Estimates, from a fitted model

For each compound: ML-estimated work function [eV]; ML-estimated formation enthalpy [eV/atom]; ML-estimated melting point [kelvin]; ML-estimated bulk modulus [GPa]; ML-estimated maximum zone-centre phonon frequency [cm⁻¹]
GeH₆CI₃N: 4.76, -0.28, 493, 11, 2800
Mg₃Ti₂Ni₂: 3.75, -0.21, 1113, 80, 350
LaGa₀.₅₈₇B₅.₂₈₃: 2.99, -0.54, 2699, 170, 1100
Ti₀.₈₆₇Fe₁.₄₆₃Sb₀.₉₄As₀.₀₆: 4.22, -0.41, 1553, 130, 310
SnBi₂S₄: 5.31, -0.40, 1018, 40, 280
CsTeCl₃: 4.82, -1.33, 632, 12, 300
Cs₃P: 1.65, -0.39, 752, 14, 170
Si₀.₀₈Sn₀.₉₂: 4.33, -0.01, 519, 51, 250
Ni₂C: 4.99, 0.07, 1393, 220, 740
Bi₁.₉Sb₀.₁Te₁.₈₅Se₁.₁₅: 5.08, -0.21, 896, 40, 160
HfVAs: 4.06, -0.85, 2260, 150, 300
Mn₅Ge₂.₈As₀.₂: 4.35, -0.22, 1263, 90, 330
ScIn: 3.91, -0.54, 1607, 67, 200
Cs₂SrSiSe₄: 3.81, -1.47, 1186, 19, 440
Y₅Al₁.₃₁Ge₁.₆₉: 3.04, -0.72, 1714, 67, 270
Na₂TeI₆: 5.02, -0.70, 689, 14, 180